ML-r2SCAN+rVV10 predicts that ML Bi2Te3 contacted by IrTe2 has an unrelaxed W_sep of 0.31 J m-2.